formula & symmetry & theory & imaginary dielectric function ε$_{2}$ (interband only) at 1.25 eV \\
\hline
Zn$_{2}$TiRh$_{3}$ & P4/mmm & ML-r2SCAN meta-GGA & 26.6 \\